Output of a DFT surrogate for real and hypothetical materials (not calculations):

ML-r2SCAN+rVV10 run on interface between Pb (111) and fluorite-type ThO2 (111) (remark: this method failed a lab check) finished: work of separation = 0.46 J/m²
ML-r2SCAN+rVV10 run on interface between Au (001) and β-NaFeO2-type MgSiN2 (100) (remark: this method failed a lab check) finished: work of separation = 1.61 J/m²
ML-r2SCAN+rVV10 run on interface between Pb (111) and Mo-terminated A15-type Mo3Si (001) (remark: this method failed a lab check) finished: work of separation = 2.02 J/m²
ML-r2SCAN+rVV10 run on interface between Ag (001) and bixbyite-type Y2O3 (110) (remark: this method failed a lab check) finished: work of separation = 0.91 J/m²
ML-r2SCAN+rVV10 run on Au(111) on NbO(110) (niobium monoxide structure) (remark: this method failed a lab check) finished: work of separation = 2.65 J/m²
ML-r2SCAN+rVV10 run on interface between CuZn (110) and SiO2 (110) (rutile type) (remark: this method failed a lab check) finished: work of separation = 0.77 J/m²
ML-r2SCAN+rVV10 run on interface between Au (111) and Ti-terminated Mn5Si3-type Ti5Si3 (10−11) (remark: this method failed a lab check) finished: work of separation = 3.35 J/m²
ML-r2SCAN+rVV10 run on V(110) on Sr-ended SrZrO3(101) (orthorhombic perovskite structure) (remark: this method failed a lab check) finished: work of separation = 1.51 J/m²
ML-r2SCAN+rVV10 run on interface between Nb (110) and α-MoB-type WB (110) (remark: this method failed a lab check) finished: work of separation = 4.61 J/m²
ML-r2SCAN+rVV10 run on interface between Tl (0001) and N-terminated δ-MoN-type MoN (11−20) (remark: this method failed a lab check) finished: work of separation = 0.73 J/m²
ML-r2SCAN+rVV10 run on interface between Pb (111) and rock salt-type LiF (001) (remark: this method failed a lab check) finished: work of separation = 0.25 J/m²
ML-r2SCAN+rVV10 run on Ni(111) on Ta2C(01−11) (anti-CdI2 structure) (remark: this method failed a lab check) finished: work of separation = 4.34 J/m²